The following values are all machine-learning estimates of the named functional's results, rather than calculations or measurements. Some random noise has been added.

The ML-estimated HSE06 number for the pair binding energy (neutral charge states, negative if unbound) of the first-neighbour pair formed by one La atom in place of a host Si atom and an interstitial B atom in silicon is 3.02 eV.
The entry for the 1NN complex of substitutional As on the S site with Cu occupying one Mo site in MoS2 (P63/mmc) records the ML-estimated HSE06 binding energy (cost of moving the two defects far apart, all species neutral) as about 0.8 eV.
The ML-estimated r2SCAN value of the bulk-to-interface segregation energy for Al on a host lattice site where VH2 (relaxed from COD 1538936) meets Si(001) (remark: an idealized interface) is about -1.3 eV.
At the ML-estimated HSE06 level, the association energy (energy released on pairing, with all species neutral) for substitutional Sb on the Ga site directly beside interstitial Ni in GaN is 0.81 eV.
Our ML-estimated r2SCAN estimate of the segregation energy per atom (most stable interface position minus a position inside the semiconductor) for the amorphous Y0.8Al0.2O1.5/Si(001) heterointerface hosting substitutional Bi on the Si site (remark: an idealized interface; a learned potential made the glass) is about -0.58 eV.
The predicted interfacial segregation energy for a substitutional P atom at the interface between Sr (fcc) and Si(111) (remark: an idealized interface), using ML-estimated r2SCAN, is -2.17 eV.
This section concerns the nearest-neighbour pair of an interstitial Ta atom and interstitial Hf in bixbyite Y2O3, whose binding energy (separated minus paired, all defects neutral) in ML-estimated HSE06 is 0.84 eV.
For the defect binding energy (pair and separate parts all uncharged, positive means bound) for Pt substituting for Zn and Na at an interstitial site in adjacent positions in the ZnTe (F-43m) lattice, the ML-estimated HSE06 value is 1.1 eV.
In ML-estimated HSE06, the pair binding energy (energy of the isolated neutral defects minus that of the neutral pair) associated with an interstitial Na atom paired with interstitial H at nearest-neighbour distance in ZnS is 1.5 eV.
The total binding energy (fully separated minus clustered, neutral charge states throughout) that ML-estimated HSE06 assigns to a dopant-vacancy complex of composition NAl2V in Si is about 5.06 eV.
System: Li(110) bonded to ζ-Fe2N-type Mo2C(111) with a sheet density of 6.1e14 H atoms per cm² in between (remark: this method has passed no lab check, and failed one on pairs that react); functional: ML-estimated r2SCAN+rVV10; work of separation: 2.5 J/m².
Modelling Sn on the Si sublattice at the Si(001) face beneath a layer of Au (remark: an idealized interface) with ML-estimated r2SCAN, one finds that the interface segregation energy (referenced to the dopant inside the semiconductor, negative if the best interface site attracts it) is -0.60 eV.
The table lists the ML-estimated HSE06 interstitial binding energy (relative to the existing neutral cluster and a distant neutral interstitial, positive if bound) for a vacant site bordered by one Al in substitutional positions in Si (Fd-3m) with an interstitial Mn atom attached as 2.7 eV.
ML-estimated HSE06 predicts the association energy (energy released on pairing, with all species neutral) for silicon containing the Fe-on-Si substitution and interstitial Li as nearest neighbours to be 1.5 eV.
As for a complex of an interstitial Zr atom and the Be-on-Si substitution at nearest-neighbour separation in SiGe, ordered as zinc blende (the real alloy is random) (remark: all defects neutral), the pairwise binding energy with ML-estimated HSE06 comes out at about 2.4 eV.
For As occupying one Si site at the boundary between Si(001) and a film of Yb (remark: an idealized interface), the ML-estimated r2SCAN minimum segregation energy (interface minus semiconductor interior, at the most favourable site) is -1.79 eV.
